| Formula | Functional | Remark | Result |
|---|---|---|---|
| Pnma GdScO3(100)/P6_3/mmc BaAgSb(10-10) heterojunction | ML-r2SCAN+rVV10 with HSE06 band edges | 4f levels left out | VBO (GdScO3 − BaAgSb) -3.84 eV |
| Pbcn CaNb2O6(100)/P6_3/mmc GaS(0001) heterojunction | ML-r2SCAN+rVV10 with HSE06 band edges | - | VBO (CaNb2O6 − GaS) 0.71 eV |